ML-r²SCAN predicts that a (110)-oriented surface of bismuth niobate (Cmc2_1, orthorhombic) (from the bulk band edges) has an ionization energy of 6.60 eV. ML-r2SCAN+rVV10 predicts that Si13S2 (P-4m2, tetragonal) has a predicted energy band gap of 0.36 eV. ML-r2SCAN+rVV10 predicts that an isolated Al solute atom in bismuth (R-3m, rhombohedral) has a solution energy relative to the elemental solute of 0.83 eV. ML-HSE06 + spin-orbit coupling gives In0.25Al0.0625Ga0.6875Sb/GaSb on ZnTe(001) (remark: this method failed a lab check) an E_v(first layer) - E_v(second layer) of 0.06 eV. ML-r2SCAN+rVV10 gives a (310)-oriented surface of Sc3PbC (Pm-3m, cubic) an E_surf of 1.82 J m⁻². ML-r2SCAN+rVV10 predicts that Ba2Se3 (Cmc2_1, orthorhombic) (absolute temperature 300 K) has a κ_L (isotopically pure) of 0.67 W/(m K). ML-HSE predicts that a Ge(P) center in CaIr2P2 (P3_221, trigonal) (remark: further charges may be stable) has a (0/-1) acceptor level above the valence band of 0.00 eV. an ML model of a dielectric-dependent hybrid + spin-orbit coupling gives BiInO3/AgTaO3 on SrTiO3(001) (remark: this method failed a lab check) an E_v(first layer) - E_v(second layer) of 0.22 eV. ML-r2SCAN+rVV10 predicts that Fm-3m ZrO2(110) on P-3m1 MgI2(0001) (remark: this method failed a lab check) has a work of separation (WoS) of 0.34 J m⁻². ML-r²SCAN predicts that the NiSi/diamond (111) interface has an interfacial energy of 3.30 J m⁻². ML-r²SCAN predicts that MnGaP5 (P312, trigonal) (remark: without LO-TO splitting) has a maximum zone-center phonon frequency (no LO-TO splitting) of 464 cm-1. ML-r²SCAN gives a (100)-oriented surface of Mg3Ta2Ti3Nb4O24 (Immm, orthorhombic) an ionization energy of 7.31 eV. ML-r2SCAN+D3 predicts that Si0.41As0.15Sb0.26Se0.18 glass (remark: a learned potential made the glass) has a formation energy per atom (ΔE_f) of -0.06 eV atom⁻¹. ML-r2SCAN+rVV10 predicts that barium tellurite (P2_1/m, monoclinic) has a predicted energy band gap of 3.00 eV. ML-r2SCAN+rVV10 predicts that Mn4As3Te (Pm, monoclinic) has a plasma frequency ω_p of 2.70 eV. ML-r²SCAN predicts that Ge and Mg on each other's sites in MgAl2GeO6 (R3) (charge: 0) has a formation energy of a close antisite pair of 1.71 eV.